Output of a DFT surrogate for materials that may not exist (not calculations).

ML-r2SCAN+rVV10 run on amorphous TiO2-SiO2-Al2O3 (molar ratio 55.8:38.9:5.3) (remark: a learned potential made the glass) finished: Young's modulus of elasticity = 86 GPa